Surrogate-model predictions

- monoclinic HfO2 [P21/c], Ti on Hf's site next to interstitial Cu: ML-estimated HSE06 E_bind ((Ti_Hf-Cu_i)^× formed from Ti_Hf′ + Cu_i^•, positive if bound) 0.8 eV